Calculated results with some random noise added

## 4H-SiC [P63mc], Mg on Si's site next to interstitial O
approximate HSE06 hybrid DFT results
binding energy (positive if they attract) (Mg_Si(-2) + O_i(0) → Mg_Si–O_i(-2)): -0.22 eV